Calculated results with some random noise added

According to approximate DFT-HSE06, the La_Hf–Lu_Hf complex in baddeleyite-type HfO2 (remark: the host may rearrange around La_Hf–Lu_Hf(+1); the host may rearrange around La_Hf(+1)) has an E_bind for La_Hf^+1 + Lu_Hf^0 → (La_Hf–Lu_Hf)^+1 (positive means attraction) of 0.95 eV.
According to approximate DFT-HSE06, the Ga_Si–Sc_Si complex in 4H-SiC has an E_bind for neutral defects (positive means attraction) of 0.72 eV.
At the approximate DFT-HSE06 level, the B_Ga–Be_Ga complex in GaN shows an acceptor ionization energy (0/-1) of 1.09 eV.
At the approximate DFT-HSE06 level, the Al_C–Mg_C complex in diamond (C) shows an E_bind for Fermi level at the valence band maximum (positive means attraction) of 4.22 eV.
At the approximate DFT-HSE06 level, the C_Al–Mg_Al complex in sapphire (Al2O3) shows an E_bind for C_Al^0 + Mg_Al^-1 → (C_Al–Mg_Al)^-1 (positive means attraction) of 0.28 eV.
At the approximate DFT-HSE06 level, the C_Si–N_Si complex in Si shows an E_bind for neutral defects (positive means attraction) of 0.36 eV.
According to approximate DFT-HSE06, the C_Si–K_i complex in alpha-quartz SiO2 has a charge-state transition level (+2/+1) under the CBM of 7.46 eV.